Within ML-r²SCAN, Y6Al6Cu6Si3Ge4 in P1 is found to have a predicted band gap of 0.00 eV. LuCu23Sn6BIr3 in R3m was studied in ML-r²SCAN+rVV10, where its predicted band gap equals 0.00 eV. Within ML-r²SCAN, CuZnCr4Se8 in F-43m is found to have a predicted band gap of 0.00 eV. Within ML-r²SCAN+rVV10, Fr2TaBr6 in Fm-3m is found to have a predicted band gap of 0.25 eV. Within ML-r²SCAN, Ti3NS2 in Immm is found to have a predicted band gap of 0.00 eV. MgIr2In4 in R-3m was studied in ML-r²SCAN, where its predicted band gap equals 0.00 eV. CuAsTeSe in C2/m was studied in ML-r²SCAN+rVV10, where its predicted band gap equals 0.00 eV. NaMgHgBi in F-43m was studied in ML-r²SCAN, where its predicted band gap equals 0.18 eV.